Surrogate-model predictions

At the ML-r²SCAN level, interstitial vanadium diffusion in rhombohedral yttrium oxide fluoride [No. 166] (rhombohedral, neutral charge state) shows a migration barrier of 1.92 eV.
According to ML-estimated r²SCAN, interstitial Re diffusion in cubic carborundum [No. 216] (3C, 1+ charge state) has a migration barrier of 2.21 eV.
At the surrogate r²SCAN level, interstitial Ni diffusion in cubic diindium trioxide [No. 206] (bixbyite, 3+ charge state) shows a migration barrier of 1.19 eV.
At the surrogate r²SCAN level, Va$_{\mathrm{Ni}}$-mediated Bi$_{\mathrm{Ni}}$ diffusion in orthorhombic nickel monosilicide [No. 62] (orthorhombic) shows a migration barrier of 2.51 eV.
According to ML-estimated r²SCAN, interstitial Br diffusion in cubic yttrium aluminium garnet [No. 230] (garnet, 3+ charge state) has a migration barrier of 1.39 eV.
At the ML-predicted HSE06 level, interstitial Ti diffusion in elemental silicon (1- charge state) shows a migration barrier of 1.64 eV.
At the surrogate r²SCAN level, interstitial Co diffusion in rhombohedral lithium metatantalate [No. 161] (rhombohedral, 3+ charge state) shows a migration barrier of 2.13 eV.
According to ML-estimated HSE06, interstitial Co diffusion in zinc monoselenide (neutral charge state) has a migration barrier of 0.27 eV.
According to surrogate r²SCAN, Va$_{\mathrm{Mg}}$-mediated Nb$_{\mathrm{Mg}}$ diffusion in magnesium monoxide (1+ charge state) has a migration barrier of 3.47 eV.
According to ML-estimated r²SCAN, interstitial vanadium diffusion in tetragonal hafnium(IV) silicate [No. 141] (zircon-type, 1+ charge state) has a migration barrier of 0.99 eV.
According to surrogate r²SCAN, Va$_{\mathrm{Ca}}$-mediated Nb$_{\mathrm{Ca}}$ diffusion in cubic calcium difluoride [No. 225] (fluorite-type, 1- charge state) has a migration barrier of 2.58 eV.
According to surrogate HSE06, interstitial Ta diffusion in rhombohedral lanthanum aluminium oxide [No. 167] (rhombohedral, 5+ charge state) has a migration barrier of 3.36 eV.
At the surrogate r²SCAN level, interstitial Mo diffusion in indium monophosphide (neutral charge state) shows a migration barrier of 1.13 eV.
According to ML-r²SCAN, interstitial Cd diffusion in cubic yttrium sesquioxide [No. 206] (bixbyite, 2+ charge state) has a migration barrier of 0.98 eV.
According to ML-HSE06, Va$_{\mathrm{Sc}}$-mediated C$_{\mathrm{Sc}}$ diffusion in cubic scandium sesquioxide [No. 206] (bixbyite, 2- charge state) has a migration barrier of 2.57 eV.
At the ML-r²SCAN level, N migration by the vacancy mechanism in ZrSiO4 [I41/amd] (zircon-type, on O's site, paired with a vacancy of O, charge 0) shows a migration barrier of 3.26 eV.
According to ML-estimated HSE06, interstitial B diffusion in trigonal silicon(IV) oxide [No. 154] (α-quartz, 1+ charge state) has a migration barrier of 1.4 eV.
According to estimated HSE06, interstitial vanadium diffusion in tetragonal zirconium(IV) oxide [No. 137] (tetragonal, 3+ charge state) has a migration barrier of 2.23 eV.
According to estimated HSE06, interstitial Cl diffusion in hexagonal tungsten(IV) sulfide [No. 194] (bulk 2H, 1+ charge state) has a migration barrier of 0.66 eV.
According to ML-r²SCAN, interstitial Ta diffusion in gallium monoarsenide (4+ charge state) has a migration barrier of 2.17 eV.
According to ML-r²SCAN, Va$_{\mathrm{O}}$-mediated As$_{\mathrm{O}}$ diffusion in monoclinic hafnium(IV) oxide [No. 14] (monoclinic, 1- charge state) has a migration barrier of 3.23 eV.
According to ML-estimated r²SCAN, interstitial H diffusion in zinc telluride (1+ charge state) has a migration barrier of 0.5 eV.
At the ML-r²SCAN level, H migration by the vacancy mechanism in Pt [Fm-3m] (fcc, on Pt's site, paired with a vacancy of Pt) shows a migration barrier of 0.6 eV.
According to estimated r²SCAN, interstitial Si diffusion in gallium monophosphide (neutral charge state) has a migration barrier of 0.8 eV.
According to ML-estimated r²SCAN, Va$_{\mathrm{Ga}}$-mediated Sc$_{\mathrm{Ga}}$ diffusion in gallium(III) antimonide (3+ charge state) has a migration barrier of 1.74 eV.
According to surrogate r²SCAN, interstitial Fe diffusion in tetragonal ordered In$_{0.5}$Ga$_{0.5}$As [No. 115] (ordered zinc-blende, neutral charge state) has a migration barrier of 0.29 eV.
At the ML-predicted r²SCAN level, interstitial Ga diffusion in hexagonal beryllium monoxide [No. 186] (wurtzite, neutral charge state) shows a migration barrier of 1.19 eV.
According to surrogate HSE06, interstitial Zn diffusion in rhombohedral aluminum(III) oxide [No. 167] (corundum, neutral charge state) has a migration barrier of 1.5 eV.
At the ML-HSE06 level, Va$_{\mathrm{N}}$-mediated Br$_{\mathrm{N}}$ diffusion in hexagonal trisilicon tetranitride [No. 176] (β-phase, 1- charge state) shows a migration barrier of 5.04 eV.
According to ML-r²SCAN, interstitial Pd diffusion in trigonal germanium(IV) oxide [No. 152] (α-quartz, 1+ charge state) has a migration barrier of 0.49 eV.
According to ML-r²SCAN, Va$_{\mathrm{Zn}}$-mediated Ge$_{\mathrm{Zn}}$ diffusion in cubic zinc monosulfide [No. 216] (zinc-blende, neutral charge state) has a migration barrier of 1.85 eV.
According to ML-estimated HSE06, Va$_{\mathrm{F}}$-mediated N$_{\mathrm{F}}$ diffusion in orthorhombic yttrium(III) fluoride [No. 62] (orthorhombic, 3- charge state) has a migration barrier of 2.13 eV.